# Surrogate-model predictions for materials that may not exist

formula & space group & system & method & surface energy [J/m²] \\
\hline
FrRbSeO3 & P-3m1 & (01-13) surface & ML-r2SCAN meta-GGA & 0.22 \\